Machine-learning estimates, not calculations

| formula | space group | system | theory | remark | result |
|---|---|---|---|---|---|
| A-lanthanum(III) oxide | - | silicon substituting for lanthanum next to the hydrogen interstitial | ML-estimated DFT-HSE06 | - | complex binding energy (positive if bound) for (Si(La)–Hᵢ)× formed from Si(La)• + Hᵢ′ 1.08 eV |
| rutile TiO2 | P42/mnm | B on Ti's site next to Ta on Ti's site | ML-estimated DFT-HSE06 | - | complex binding energy (positive if bound) for (B(Ti)–Ta(Ti))′ formed from B(Ti)′ + Ta(Ti)× 0.17 eV |
| diamond cubic Si | Fd-3m | interstitial H next to interstitial Na | surrogate DFT-HSE06 | - | complex binding energy (positive if bound) for Fermi energy at the conduction band edge 1 eV |
| aluminium nitride | - | silicon substituting for nitrogen next to zirconium substituting for aluminum | ML-predicted DFT-HSE06 | shallow levels aren't counted | transition level (+4/+3) above E_v 0.65 eV |
| zinc monoxide | - | hafnium substituting for zinc next to a zinc vacancy | ML-DFT-HSE06 | - | complex binding energy (positive if bound) for (Hf(Zn)–V(Zn))× formed from Hf(Zn)•• + V(Zn)′′ 2.23 eV |
| monoclinic hafnium dioxide | - | niobium substituting for hafnium next to the manganese interstitial | estimated DFT-HSE06 | - | complex binding energy (positive if bound) for (Nb(Hf)–Mnᵢ)••• formed from Nb(Hf)• + Mnᵢ•• -0.28 eV |
| zinc telluride | - | interstitial antimony (Sbᵢ) diffusion, q=+3 | surrogate DFT-r2SCAN | - | migration barrier 1.15 eV |
| monoclinic ZrO2 | P21/c | In on Zr's site next to Na on Zr's site | ML-estimated DFT-HSE06 | - | complex binding energy (positive if bound) for Fermi level at the host's own trapped hole's level 0.02 eV |
| monoclinic gallia | - | bromine substituting for oxygen next to chlorine substituting for oxygen | estimated DFT-HSE06 | - | complex binding energy (positive if bound) for neutral pair from neutral constituents -0.29 eV |
| gallium mononitride | - | chlorine interstitial next to the copper interstitial | ML-DFT-HSE06 | shallow levels aren't counted | donor level (+1/0) above E_v 2.13 eV |
| beryllium monoxide | P6₃mc, no. 186 | interstitial arsenic (Asᵢ) diffusion, wurtzite, q=-1 | ML-predicted DFT-r2SCAN | - | migration barrier 1.27 eV |
| zircon-type hafnium(IV) silicate | - | lanthanum substituting for hafnium next to tungsten substituting for silicon | ML-predicted DFT-HSE06 | - | complex binding energy (positive if bound) for neutral pair from neutral constituents 4.15 eV |
| cubic yttrium(III) oxide | Ia3̄, no. 206 | beryllium substituting for yttrium next to tin substituting for yttrium | surrogate DFT-HSE06 | - | complex binding energy (positive if bound) for Fermi energy at the conduction band edge -0.22 eV |
| rutile GeO2 | P42/mnm | Hf on Ge's site next to Mo on Ge's site | surrogate DFT-HSE06 | - | complex binding energy (positive if bound) for Fermi energy at mid-gap 0.22 eV |
| alpha-quartz silicon(IV) oxide | P3₂21, no. 154 | copper interstitial next to the fluorine interstitial | ML-predicted DFT-HSE06 | - | complex binding energy (positive if bound) for (Cuᵢ–Fᵢ)• formed from Cuᵢ• + Fᵢ× 1.93 eV |
| carbon | Fd3̄m, no. 227 | zinc–vacancy pair | ML-estimated DFT-HSE06 | - | complex binding energy (positive if bound) for (Zn(C)–V(C))• formed from Zn(C)• + V(C)× 7.5 eV |